ZnAgSr (No. 129) was studied in ML-DFT-r2SCAN, where its ωp,min equals 3.3 eV.
GaAgHf₂ (No. 7) was studied in ML-DFT-r2SCAN, where its modulus of elasticity equals 135 GPa.
InMg₂AuS₄ (No. 121) was studied in ML-DFT-r2SCAN, where its energy separation to the next conduction band equals 1.8 eV.
Ge₆O₁₁F (No. 1) was studied in ML-r2SCAN+U, where its electron density-of-states effective mass equals 0.6 m₀.